| Crystal | Space group | Method | Interband ε2 (1.25 eV) |
|---|---|---|---|
| tetragonal Al2ZnNi5 | I4/mmm, #139 | ML-DFT-r2SCAN | 29.0 |
| Y4S2SbAs | P2/m | ML-r2SCAN+rVV10 | 3.94 |
| orthorhombic In2Ga3Ni5 | Cmcm, #63 | ML-DFT-r2SCAN | 23.0 |
| orthorhombic Au3Co5Zn3V4Zr | Pmmn, #59 | ML-DFT-r2SCAN | 37.3 |
| rhombohedral Al4IrPrSi2 | R32, #155 | ML-DFT-r2SCAN | 20.8 |
| monoclinic Pd4YLa7O2 | P21/m, #11 | ML-DFT-r2SCAN | 23.6 |
| triclinic Al5Ag6 | P1, #1 | ML-DFT-r2SCAN | 45.3 |
| cubic Fe5Te3 | Im-3m, #229 | ML-DFT-r2SCAN | 15.9 |